KNaThSe3 (Cmcm) | ML-r2SCAN+rVV10 | splitting between the lowest and second-lowest conduction bands: 0.12 eV
tetragonal PbSb<sub>2</sub>Nb<sub>2</sub>O<sub>9</sub> (I-4m2, #119) | ML-r2SCAN | splitting between the lowest and second-lowest conduction bands: 0.36 eV